Estimates for ideal, clean interfaces

film of Ce(001) on wurtzite-type ZnO(10$\bar{1}$0) / estimated r2SCAN+rVV10 (remark: this method failed a lab check: a work of adhesion's change between two substrates) / W$_{sep}$: 2.19 J/m2
CdGeAs$_{2}$(110) [I$\bar{4}$2d] deposited on FeSi(100) [P2$_{1}$3] / estimated r2SCAN+rVV10 / W$_{sep}$: 1.94 J/m2
Fm-3m Cu(110) on Pm-3n Mo3Si(110) / estimated r2SCAN+rVV10 / W$_{sep}$: 4.29 J/m2
Co$_{2}$MnGa(110) [Fm$\bar{3}$m] deposited on CuAu$_{3}$(110) [Pm$\bar{3}$m] / estimated r2SCAN+rVV10 / W$_{sep}$: 3.24 J/m2
MnPt(101) [P4/mmm] deposited on Ti$_{3}$InN(100) [Pm$\bar{3}$m] / estimated r2SCAN+rVV10 / W$_{sep}$: 3.53 J/m2
Ir(110) [Fm$\bar{3}$m] deposited on TaP(101) [I4$_{1}$md] / estimated r2SCAN+rVV10 / W$_{sep}$: 4.92 J/m2
SrHg(110) [Pm$\bar{3}$m] deposited on CdF$_{2}$(110) [Fm$\bar{3}$m] / estimated r2SCAN+rVV10 (remark: this method failed a lab check: work of separation) / W$_{sep}$: 2.01 J/m2
PtGe$_{2}$(010) [Pnnm] deposited on InGaAs$_{2}$(001) [P$\bar{4}$m2] [zincblende (100)] / estimated r2SCAN+rVV10 (remark: this method failed a lab check: work of separation) / W$_{sep}$: 1.4 J/m2
Ba$_{2}$Nb$_{5}$O$_{9}$(001) [P4/mmm] deposited on TmAu(110) [Pm$\bar{3}$m] / estimated r2SCAN+rVV10 / W$_{sep}$: 1.82 J/m2
Nb(110) [Im$\bar{3}$m] deposited on NdSb(100) [Fm$\bar{3}$m] / estimated r2SCAN+rVV10 / W$_{sep}$: 2.17 J/m2
IrO$_{2}$(100) [P4$_{2}$/mnm] deposited on Mo(111) [Im$\bar{3}$m] / estimated r2SCAN+rVV10 / W$_{sep}$: 4.15 J/m2
film of CuZn(110) on orthorhombic perovskite-type LaInO$_{3}$(100) / estimated r2SCAN+rVV10 (remark: this method failed a lab check: a work of adhesion's change between two substrates) / W$_{sep}$: 1.23 J/m2